GaTaO$_4$ (gallium orthotantalate) (C2/m, no. 12) / ML-r2SCAN meta-GGA / bulk modulus B 187 GPa
wurtzite-kesterite Ag$_2$ZnSiS$_4$, antisite Zn on the Si sublattice (Zn$_{\mathrm{Si}}$) / ML-HSE06 hybrid DFT (remark: further charges may be stable) / (+/0) CTL above the VBM 0.3 eV
Ba2TiPt3As4 (P-4m2) / ML-r2SCAN meta-GGA / bulk modulus B 96 GPa
Al$_{0.8}$Sr$_{0.2}$O$_{1.02}$N$_{0.25}$–gallium nitride interface / ML-r2SCAN with hybrid band edges (remark: a learned potential made the glass; this method failed a lab check) / ΔE$_c$ (insulator relative to the semiconductor) 2.0 eV
amorphous Nb87Ca13 oxide / ML-r2SCAN+rVV10 (remark: a learned potential made the glass) / formation energy per atom (E$_{form}$) -2.9 eV per atom
Al2AsP (I-42d), (001) surface, from the bulk band edges / ML-HSE06 hybrid DFT / ionization potential 6.0 eV
ordered Sn$_{0.5}$Ge$_{0.5}$S$_2$ (I-4, no. 82) / ML-r2SCAN+rVV10 (remark: without LO-TO splitting) / highest-frequency Γ mode without LO–TO splitting 406 cm⁻¹
Ti$_3$InOs$_2$ (Pm-3m, no. 221) / ML-r2SCAN meta-GGA / intrinsic resistivity at 300 K 22 micro-ohm cm
zinc(0001) on ditungsten carbide (101) (ζ-Fe2N structure) / ML-r2SCAN+rVV10 (remark: this method failed a lab check) / interfacial cleavage energy 2.6 J m⁻²
interface of GaAs$_{0.1875}$Sb$_{0.8125}$ with Al$_{0.25}$Ga$_{0.75}$As$_{0.0625}$Sb$_{0.9375}$, strained to GaSb (001) / ML-HSE06 + SOC (remark: this method failed a lab check) / ΔE$_c$ (second layer relative to the first layer) 0.4 eV
nickel subsulfide (10-11)/yttrium oxide (110) Schottky contact / ML-r2SCAN+rVV10 with HSE06 band edges (remark: this method failed a lab check) / n-type Schottky barrier 2.6 eV
MgRh$_2$O$_4$ (Pnma, no. 62) / ML-DD-RSH-CAM with spin-orbit coupling / predicted energy gap 3.5 eV
Sr$_6$PdAu$_2$N (P2$_1$/c, no. 14), neutral vacant N site (Va$_{\mathrm{N}}$), N-rich limit / ML-r2SCAN meta-GGA / E$_f$ 1.7 eV
molybdenum mononitride (10-10)/1T'-MoTe$_2$(001) stack / ML-r2SCAN+rVV10 (remark: this method failed a lab check) / work of separation (WoS) 1.0 J m⁻²
Ga$_6$Se$_3$(PSe$_4$)$_4$ (C2, no. 5) / ML-r2SCAN meta-GGA (remark: without LO-TO splitting) / highest-frequency Γ mode without LO–TO splitting 462 cm⁻¹
ruthenium dioxide/gallium antimonide (100) interface / ML-r2SCAN meta-GGA / interface energy per unit area -2.1 J m⁻²
YCuAg$_2$O$_3$ (Amm2, no. 38) / ML-r2SCAN and HSE06 / low-frequency dielectric constant 11
GeBi2PbS6 (Imma) / ML-HSE06 hybrid DFT / predicted energy gap 1.2 eV
amorphous In73Ga20Sn7 oxide / ML-r2SCAN+rVV10 (remark: a learned potential made the glass) / Young's modulus 112 GPa
monoclinic zirconia(11-1)/strontium metaantimonate (10-11) stack / ML-r2SCAN+rVV10 (remark: this method failed a lab check) / work of separation (WoS) 1.5 J m⁻²
P$_{0.8}$Sc$_{0.2}$O$_{2.3}$–ML tungsten diselenide interface / ML-r2SCAN with hybrid band edges (remark: a learned potential made the glass; this method failed a lab check) / ΔE$_c$ (insulator relative to the semiconductor) 2.1 eV
Ge$_2$Te (Cmcm, no. 63) / ML-r2SCAN meta-GGA / predicted energy gap 0.0 eV
CdS (F-43m), As on S's site / ML-r2SCAN+rVV10 with HSE06 band edges (remark: further charges may be stable) / (0/-) CTL above the VBM 1.1 eV
WO(MnO$_3$)·H$_2$O (P-1, no. 2) / ML-r2SCAN+U+rVV10 and HSE06 / low-frequency dielectric constant 11